Values estimated by a neural network for materials that may not exist:

Calculations on the point defect V_Lu^{0} in LuCuAuAs2 (lutetium copper gold arsenide) (P3m1, trigonal) with ML-r2SCAN yield a ΔM_tot per vacancy of -0.007 μB. Calculations on a neutral La vacancy in BaGaLa (Pnma) with ML-r2SCAN yield a ΔM_tot per vacancy of -0.023 μB.